| Compound | Symmetry | Method | ρ·λ [×10⁻¹⁶ Ω m²] |
|---|---|---|---|
| Sr2Ca2MgSn4 | P21/c | ML-DFT (r2SCAN) | 63.8 |
| ScNb3Mn8 | P3m1, no. 156 | ML-DFT (r2SCAN) | 37.3 |
| Nb12Ge3Te | Pmmm, no. 47 | ML-DFT (r2SCAN) | 15.4 |
| Li3Nb3Mo4B20 | Imm2, no. 44 | ML-DFT (r2SCAN) | 18.1 |
| LiRh2Al2 | R32, no. 155 | ML-DFT (r2SCAN) | 14.6 |
| Ce6CuIn2C | C2/m, no. 12 | ML-DFT (r2SCAN) | 39.1 |
| Ti4SiAgPd6 | P4mm, no. 99 | ML-DFT (r2SCAN) | 19.9 |
| Cu4AuSi3 | Pmma, no. 51 | ML-DFT (r2SCAN) | 13.3 |